Estimates, from a fitted model

ML-estimated Debye temperature [K]
As₇Co₃ is 436
KCdSb is 180
Mn₂.₆₆Rh₄.₇Ni₀.₃B₂ is 370
HfBr₅ is 114
O0.05Sb0.95 is 195
CeIrGe₂ is 236
Mn₄SiNi is 488
HfZr₆Al₁₂C₁₆ is 700
Nd₁.₅₉Ca₃.₄₁Ge₄ is 302
CrS₃ is 374
AgNi₀.₁Fe₀.₉P is 318
FeSbPt is 221
FeSb0.95Sn0.05Se is 384
TiCoN is 679
SrPd₀.₉₄Ni₀.₀₆Bi₂ is 176
R-3m Cu₂Sr(PO₄)₂ is 409